## Li2Ca2Be3Cd3Te6As14 (R3, rhombohedral), calculated at 300 K
ML-r²SCAN+rVV10 results
lattice thermal conductivity without isotope scattering: 1.05 W/(m K)